Estimates, from a fitted model

Table. ML-estimated ε_∞.
Cd0.86Zn0.14As2 = 11.0
AlFeV₂O₈ = 4.25